Output of a DFT surrogate for known or invented materials:

formula	space group	functional	modulus of elasticity in shear [GPa]
InIrGe	P-6, #174	ML-r2SCAN	50